Machine-learning estimates, not calculations

When a vacant Zr site with an interstitial O atom as its nearest neighbour in HfZrO4 (Pc) (an ordered alloy) is calculated with ML-estimated HSE06 (remark: shallow levels aren't counted), the transition level above valence band (-4/-6) is 3.02 eV. When the +2 state of the W interstitial in Y3Al5O12 (garnet) is calculated with ML-r2SCAN, the diffusion barrier is 1.33 eV.